Estimates, from a fitted model

# ML-estimated bulk modulus [GPa]; ML-estimated formation energy [eV/at.]; ML-estimated atomic volume Ω [Å³]; ML-estimated melting temperature [K]
Ga2N6 | 52 0.31 13.12 739
Zn2Ge | 71 -0.04 17.98 789
Fe2Mo2H13C12NO6 | 24 -0.39 11.65 686
ReGaBa2O6 | 160 -2.50 13.18 1849
SrYW4N7 | 230 -0.84 12.15 2354
PbHgEu2 | 34 -0.66 31.1 1193
Zr6As5 | 130 -1.25 19.19 2284
MoAs0.882N0.098 | 190 -0.31 15.71 1763
Ir3Cs | 100 0.12 22.1 1606
Si15Ge2 | 90 -0.05 20.3 1462
CoSc6O8 | 170 -3.48 11.62 2218
zirconium pyroarsenate | 74 -2.16 14.89 1584
LuInPd2 | 120 -0.86 18.34 1757
SbCo3 | 130 -0.04 13.34 1347
GaTi3CS | 160 -1.10 13.85 2076
Sr2In4N3 | 75 -0.41 19.01 1218
MnAsOs | 160 -0.16 14.68 1586
RuGe3 (Im-3, #204) | 130 -0.20 16.46 1270
Ir0.1Rh0.9 | 280 0.01 13.78 2142
NiRh2Ca2 | 90 -0.34 18.88 1268
Ir2Nd2S7 | 110 -1.35 19.14 1715
Co2O3 | 240 -1.27 8.95 1777
Ba0.12Mn0.88Cr2O4 | 190 -2.38 10.89 2250
filled skutterudite Co4LaP12 | 150 -0.60 14.33 1593